Approximate values from a learned model:

Task: estimate the ML-r²SCAN result for a neutral vacant Bi site in lithium bismuth sulfide LiBi3S5 (P-1, triclinic) (Bi-rich limit).
Answer: formation energy 2.71 eV

Q: What does ML-r²SCAN give for a neutral vacant In site in manganese indium silicide Mn2InSi (F-43m, cubic) (In-rich limit)?
A: The formation energy is -0.22 eV.

Q: What does ML-r²SCAN give for a neutral N vacancy in LiTa2N3 (Pmmn) (N-rich)?
A: The formation energy is 3.09 eV.

Q: What does ML-r²SCAN give for a neutral vacant Sn site in strontium tin nitride Sr4SnN4 (P-1, triclinic) (Sn-rich limit)?
A: The formation energy is 3.63 eV.

Task: estimate the ML-r²SCAN result for a neutral vacant Co site in intermetallic Pd2Co13 (P-1, triclinic) (Co-rich limit).
Answer: formation energy 1.39 eV

Task: estimate the ML-r²SCAN result for a neutral vacant O site in barium bismuth cobalt oxide Ba2BiCoO6 (I4/mmm, tetragonal) (O-rich limit).
Answer: formation energy 1.10 eV

Q: What does ML-r²SCAN give for a neutral vacant N site in calcium indium nitride Ca8InN4 (I4/m, tetragonal) (N-rich limit)?
A: The formation energy is 1.86 eV.

Q: What does ML-r²SCAN give for a neutral vacant O site in scandium niobium oxide ScNb3O9 (P2_1, monoclinic) (O-rich limit)?
A: The formation energy is 5.16 eV.